Compound	Space group	Theory	Result
(0001)-oriented SrAu6Al3 surface	P1	ML-RPBE	adsorption energy of O by RPBE -0.92 eV
(103)-oriented BeAl2Se4 surface	I-42m	ML-r2SCAN	adsorption energy of H by r2SCAN 0.94 eV
(10-1)-oriented Ce3AgAs3S2 surface	C2/m	ML-BEEF-vdW, on RPBE's structures	adsorption energy of S by BEEF-vdW -0.89 eV
(100)-oriented TlHf2S4 surface	P2/c	ML-RPBE	adsorption energy of H by RPBE 1.03 eV